| compound | space group | system | theory | remark | result |
|---|---|---|---|---|---|
| Zr<sub>15</sub>BiAcSr<sub>15</sub>O<sub>48</sub> | P1, #1 | - | ML-r²SCAN0 | - | estimated bandgap 5.67 eV |
| a-Al<sub>2</sub>O<sub>3</sub>/Ti<sub>3</sub>V interface | - | - | ML-r2SCAN | a learned potential made the glass; this method failed a lab check | effective work function of the metal on the dielectric 3.70 eV |
| SiOF<sub>2</sub> | Pnna, #52 | - | ML-r²SCAN+rVV10 | - | m<sub>h</sub> 8.3 mₑ |
| amorphous Si44La42Sr9Ti5 oxide | - | - | ML-r2SCAN | a learned potential made the glass | estimated band gap including tail states 3.94 eV |
| BiAgSe<sub>2</sub> | R-3m, #166 | - | ML-r2SCAN | - | formation energy from the elements -0.31 eV/atom |
| In<sub>4</sub>HfMg<sub>2</sub> | I4/mmm, #139 | - | ML-r2SCAN | - | G 28.7 GPa |
| FeMnB<sub>2</sub> | Pmmn, #59 | (011) surface plane | ML-RPBE | - | sulfur adsorption energy calculated with the RPBE functional -1.57 eV |
| Ru(0001)/Sn-ended Zr<sub>2</sub>SnC(0001) (211 MAX type) | - | - | ML-r²SCAN+rVV10 | this method failed a lab check | ideal work of separation 3.65 J/m^2 |